Estimates, from a fitted model

Nd0.06La0.94CO3 datasheet
ML-estimated rigidity modulus (typ.): 39.2 GPa
La4Si3 datasheet
ML-estimated rigidity modulus (typ.): 33.2 GPa